Estimates for ideal, clean interfaces

Within ML-predicted r2SCAN+rVV10, monoclinic MoO2(100) grown on trigonal SiO2(10-10) (remark: this method failed a lab check: work of separation) is found to have an interface separation energy of 4 J/m2.

orthorhombic ZrSi(010) grown on cubic CsPbF3(100) was studied in ML-predicted r2SCAN+rVV10 (remark: this method failed a lab check: work of separation), where its interface separation energy equals 0.71 J/m2.

trigonal Ta2C(0001) grown on C11b TaNi2(110) was studied in ML-predicted r2SCAN+rVV10, where its interface separation energy equals 5.26 J/m2.

face-centered cubic Au(110) grown on monoclinic MoO2(100) was studied in ML-predicted r2SCAN+rVV10, where its interface separation energy equals 1.15 J/m2.

Within ML-predicted r2SCAN+rVV10, CuZn(110) on NbC(110) (rock salt structure) (remark: this method has passed no lab check, and failed one on pairs that react) is found to have a work of interfacial separation per unit area of 3.02 J/m2.

tetragonal Zr3Te(101) grown on hexagonal Dy(0001) was studied in ML-predicted r2SCAN+rVV10, where its interface separation energy equals 2.28 J/m2.

zinc-blende AgI(110) grown on orthorhombic GeSe(001) was studied in ML-predicted r2SCAN+rVV10, where its interface separation energy equals 0.24 J/m2.

Within ML-predicted r2SCAN+rVV10, P3121 IrGe4(0001) on I41md NbP(101) is found to have an interface separation energy of 2.82 J/m2.

orthorhombic Cu2GeTe3(101) grown on trigonal CaMg2Bi2(0001) was studied in ML-predicted r2SCAN+rVV10 (remark: this method failed a lab check: work of separation), where its interface separation energy equals 0.76 J/m2.

Within ML-predicted r2SCAN+rVV10, rock-salt NbN(100) grown on tetragonal TbPO4(110) (remark: this method failed a lab check: work of separation) is found to have an interface separation energy of 1.17 J/m2.

Within ML-predicted r2SCAN+rVV10, tetragonal Sr2Nb5O9(001) grown on tetragonal Pt2Si(100) is found to have an interface separation energy of 1.7 J/m2.

cubic LaMg(100) grown on high-temperature BaGeO3(001) was studied in ML-predicted r2SCAN+rVV10 (remark: this method failed a lab check: work of separation), where its interface separation energy equals 0.82 J/m2.

Within ML-predicted r2SCAN+rVV10, Cmcm YGe(001) on Im-3m Nb(110) is found to have an interface separation energy of 2.67 J/m2.

Within ML-predicted r2SCAN+rVV10, Pm-3m VRh3(110) on Pnma Nb2C(011) is found to have an interface separation energy of 4.07 J/m2.

hexagonal ZnS(10-10) grown on orthorhombic CuSbS2(001) was studied in ML-predicted r2SCAN+rVV10, where its interface separation energy equals 0.61 J/m2.

Within ML-predicted r2SCAN+rVV10, cubic LaZn(110) grown on hexagonal C(0001) is found to have an interface separation energy of 0.87 J/m2.